Compound  Space group  Case  Functional  Remark  Result
P6_3/mmc Ti3Al (0001) on top of R-3m Sr2NI (10-14)  -  -  ML-r2SCAN+rVV10 with HSE06 band edges  this method failed a lab check  electron barrier height 0.5 eV
GeBr3Cl  Pnma  (112) surface  ML-r2SCAN+rVV10  -  surface energy σ 0.1 J/m^2
Sn3O4F4  P-4m2  -  ML-r2SCAN+rVV10  -  shear modulus μ 43 GPa
amorphous Zn87Co7Ge6 oxide  -  -  ML-r²SCAN  a learned potential made the glass  dielectric constant κ (static) 12
Cu3Y2Ge3P6  I-43m  Zn on Cu's site  an ML model of the study of a defect (r2SCAN+rVV10, against HSE06's band edges)  further charges may be stable  ΔE_f of the defect at midgap under optimal growth conditions for its formation 0.8 eV
LaScMg4  F-43m  -  ML-r²SCAN  -  ΔE_f -0.1 eV per atom
Sc4Cr2C3As3  C2/c  -  ML-r²SCAN  -  predicted electronic band gap 0.0 eV
Ge0.13Si0.14Se0.73 glass  -  -  ML-r²SCAN  a learned potential made the glass  dielectric constant κ (static) 6.7
HfZrFe4  F-43m  -  ML-r²SCAN  -  ħω_p (r²SCAN) 3.8 eV
Hf8BeBi3B6  Pc  -  ML-r²SCAN  -  shear modulus μ 91 GPa
bilayer VFeSe3  -  -  ML-r2SCAN+rVV10  this method failed a lab check  work of separation 0.33 J/m^2
Ag0.5K0.5SbO3/Ag0.5Na0.5TaO3 (substrate: K0.5Ag0.5SbO3(001))  -  -  an ML model of a dielectric-dependent hybrid+SOC  this method failed a lab check  hole barrier from K0.5Ag0.5SbO3 into Na0.5Ag0.5TaO3 0.0 eV